Mn2NiPtN (P4/mmm), (001) surface by ML-DFT-r2SCAN -> work function Φ 4.40 eV
SnY3Te2 (C2/c), (131) slab by ML-r2SCAN+rVV10 -> work function Φ 3.35 eV
Pt2Se (Pm), (101) slab by ML-r2SCAN+rVV10 -> work function Φ 5.25 eV
ScGdB4 (P6/mmm), (10-14) slab by ML-DFT-r2SCAN -> work function Φ 3.15 eV
NiLaGe (Pnma), (210) slab by ML-DFT-r2SCAN -> work function Φ 3.07 eV
Tl3Zr5 (Pbcm), (110) slab by ML-DFT-r2SCAN -> work function Φ 4.01 eV
Pd8Ga (I4/mmm), (110) slab by ML-DFT-r2SCAN -> work function Φ 4.98 eV
Sn7Fe6 (R-3m), (11-20) slab by ML-RPBE -> work function Φ 4.12 eV